Rough figures, taken from calculations and perturbed at random

Q: What does approximate HSE06 give for the first-neighbour pair formed by Mg at a site normally held by B and substitutional Mg on the B site in cubic BN?
A: The binding energy when E_F lies at the conduction band's bottom is -0.98 eV.

Task: estimate the approximate HSE06 result for a single Zr atom replacing La directly beside F occupying one O site in hexagonal La2O3 [P-3m1] (remark: a level of Zr_La(0) may be missing).
Answer: binding energy of the complex formed via F_O(+1) + Zr_La(0) → F_O–Zr_La(+1) 0.35 eV

Task: estimate the approximate HSE06 result for Ag on Zn's site next to interstitial Li in wurtzite ZnO.
Answer: transition level below conduction band (+1/0) 2.45 eV

Task: estimate the approximate r2SCAN result for mobile interstitial Sb in charge state +5 in Al2O3 [C2/m] (θ-phase).
Answer: migration energy (along [0 1 0]) 2.93 eV

Task: estimate the approximate HSE06 result for Sn on Si's site next to Zn on Si's site in silicon.
Answer: binding energy (positive if they attract) (Sn_Si(0) + Zn_Si(-2) → Sn_Si–Zn_Si(-2)) 0.14 eV

Task: estimate the approximate HSE06 result for a complex of a fluorine atom occupying an oxygen site and zirconium substituting for silicon in alpha-quartz SiO2.
Answer: fixed-charge binding energy (q = -1) 0.87 eV

Q: What does approximate HSE06 give for the N_Te substitutional defect as a nearest neighbour of the P-on-Te substitution in ZnTe [F-43m]?
A: The binding energy at E_F = mid-gap is -0.19 eV.

Q: What does approximate HSE06 give for Al on In's site next to Zn on In's site in bixbyite In2O3 (remark: the host may rearrange around Al_In–Zn_In(+1); the host may rearrange around Zn_In(+1))?
A: The binding energy of the complex formed via Al_In(0) + Zn_In(+1) → Al_In–Zn_In(+1) is 0.51 eV.